Calculated results with some random noise added

- 4H-SiC [P63mc], nearest-neighbor pair of a hydrogen atom at an interstitial site and beryllium in place of one silicon atom: approximate HSE06 binding energy of the pair in charge state -1 3.21 eV
- zinc-blende CdTe, nearest-neighbor pair of a Te vacancy and an As_Te substitution: approximate HSE06 (remark: the host may rearrange around As_Te–v_Te(-1)) energy lowering upon pairing, As_Te(-1) + v_Te(0) → As_Te–v_Te(-1) -0.01 eV
- wurtzite GaN [P63mc], In occupying one Ga site directly beside the Mn_Ga substitutional defect: approximate HSE06 energy gain upon In_Ga(0) + Mn_Ga(+1) → In_Ga–Mn_Ga(+1) -0.1 eV
- zinc-blende SiGe [F-43m], P occupying one Ge site immediately neighbouring P at a site normally held by Ge, an ordered alloy: approximate HSE06 (remark: P_Ge–P_Ge can rearrange into a lower defect) stabilization energy of the pair in P_Ge(+1) + P_Ge(+1) + e⁻ → P_Ge–P_Ge(+1) -0.1 eV
- hafnon, HfSiO4, vacancy of Hf next to a vacancy of O: approximate HSE06 binding energy for all-neutral constituents 6.12 eV
- ZB InP, beryllium replacing an indium atom next to cadmium in place of one indium atom: approximate HSE06 binding energy for E_F pinned at the conduction band's bottom -0.21 eV
- β-Si3N4, O interstitial with O at an interstitial site as its nearest neighbour: approximate HSE06 (remark: O_i–O_i can rearrange into a lower defect; the host may rearrange around O_i(-2)) complex binding energy with E_F at mid-gap 0.73 eV
- diamond cubic Si [Fd-3m], Pt_Si-V_Si complex: approximate HSE06 energy gain upon Pt_Si(-1) + v_Si(-1) → Pt_Si–v_Si(-2) 4.12 eV